Q: What does ML-hybrid DFT (HSE06) give for HgBeGe<sub>2</sub>P<sub>4</sub> (I-4)?
A: The reflectance below the gap is 0.28.

Task: estimate the ML-r2SCAN+U and HSE06 result for SrCo<sub>2</sub>As<sub>2</sub>O<sub>8</sub> (R-3).
Answer: reflectance below the gap 0.09

Task: estimate the ML-r2SCAN and r2SCAN+rVV10 result for FeK<sub>8</sub>Sb<sub>7</sub>S<sub>16</sub> (C2).
Answer: reflectance below the gap 0.17

Q: What does ML-hybrid DFT (HSE06) give for copper dithiocyanate (C2/m)?
A: The reflectance below the gap is 0.12.

Task: estimate the ML-hybrid DFT (HSE06) result for Zr<sub>2</sub>O<sub>5</sub> (C2/m).
Answer: reflectance below the gap 0.11

Q: What does ML-hybrid DFT (HSE06) give for LaYB<sub>2</sub>O<sub>6</sub> (Pmn2<sub>1</sub>)?
A: The reflectance below the gap is 0.08.

Task: estimate the ML-hybrid DFT (HSE06) result for Ag<sub>3</sub>YTe<sub>3</sub> (R-3).
Answer: reflectance below the gap 0.26

Q: What does ML-hybrid DFT (HSE06) give for MoAl<sub>2</sub>Ba<sub>3</sub>O<sub>9</sub> (C2/c)?
A: The reflectance below the gap is 0.10.